Estimates only: a machine-learned model predicted what each named method would give, and no value below is a calculation or measurement. Some random noise has been added.

We consider a pair of adjacent defects in bixbyite Sc2O3 comprising the Ru-on-Sc substitution and Se substituting for O (remark: all defects neutral), for which the estimated HSE06 pair binding energy is 0.7 eV.
The binding energy (neutral pair relative to its separate neutral parts, positive if bound) obtained with estimated HSE06 for HfZrO4 (Pc) containing Au on the Hf sublattice and an empty Hf lattice site as nearest neighbours is 0.8 eV.
Entry for Nb occupying one W site and Sb substituting for W side by side in monolayer WS2: estimated HSE06 defect binding energy (pair and separate parts all uncharged, positive means bound) = 1.0 eV.
Entry for B at an interstitial site and the Fe_Zn substitutional defect on neighbouring sites in ZnTe: estimated HSE06 neutral-pair binding energy = 2.2 eV.
With estimated HSE06, the binding energy (cost of moving the two defects far apart, all species neutral) for Bi at a site normally held by N as a nearest neighbour of B at a site normally held by Ga in wurtzite GaN is 2.02 eV.
Estimated HSE06 predicts the neutral-pair binding energy (positive when the pair is more stable than its separate neutral parts) for a defect pair in ZnS (F-43m) with an interstitial Nb atom next to Mn on the Zn sublattice to be 2.9 eV.
In the case of MgO (Fm-3m) containing P at a site normally held by O and an interstitial Hf atom as nearest neighbours, the association energy (energy released on pairing, with all species neutral) from estimated HSE06 is 6.31 eV.
Property: binding energy (separated minus paired, all defects neutral); system: the nearest-neighbour pair of Mn at an interstitial site and the Ni-on-Si substitution in 3C-SiC; estimated HSE06 value: 3.1 eV.
Here the pair binding energy for the Zr_i defect and a single Be atom replacing Si side by side in α-quartz SiO2 (remark: all defects neutral) is given by estimated HSE06 as about 10.22 eV.
Property: association energy (energy released on pairing, with all species neutral); system: an extra Na atom between lattice sites as a nearest neighbour of Te on the S sublattice in bulk 2H-MoS2; estimated HSE06 value: 0.0 eV.
Question: For the 1NN complex of an interstitial vanadium atom with one Ni atom in an interstitial position in GaSb (F-43m), what is the association energy (energy released on pairing, with all species neutral) in estimated HSE06? Answer: 0.8 eV.
Note that the estimated HSE06 pair stabilization energy (energy saved by combining two neutral defects into a neutral complex) for the Pd interstitial next to one N atom in an interstitial position in HfZrO4 (Pc) is about 4.5 eV.
In estimated HSE06, the pair stabilization energy (energy saved by combining two neutral defects into a neutral complex) associated with P occupying one Zn site directly beside substitutional Re on the Zn site in ZnSe is 1.4 eV.
For the nearest-neighbour configuration of S substituting for O and C at a site normally held by O in Cu2O, estimated HSE06 gives the binding energy (cost of moving the two defects far apart, all species neutral) as about -0.3 eV.
Turning to a pair of adjacent defects in AlN comprising W occupying one Al site and interstitial Ti, the estimated HSE06 neutral complex binding energy amounts to 1.39 eV.
For the pair dissociation energy (energy needed to split the neutral pair into isolated neutral defects) of one Ru atom in an interstitial position and Pt at a site normally held by Zn on neighbouring sites in ZnO (P63mc), estimated HSE06 yields 3.4 eV.
The pairwise binding energy obtained with estimated HSE06 for the 1NN complex of O at a site normally held by Se with the Sc_i defect in zinc-blende ZnSe (remark: all defects neutral) is about 1.0 eV.
The estimated HSE06 prediction for the binding energy (cost of moving the two defects far apart, all species neutral) of a pair of adjacent defects in bulk 2H-WSe2 comprising the Hf_W substitutional defect and interstitial Zr is 2.0 eV.
